Estimates for ideal, clean interfaces

Crystal & Method & Remark & Ideal work of separation (W$_{sep}$) [J m-2] \\
\hline
Sb(0001) on Ti-ended Ti5Si3(10−11) (Mn5Si3 structure) & ML-predicted r²SCAN+rVV10 & this method has passed no lab check, and failed one on pairs that react & 1.88 \\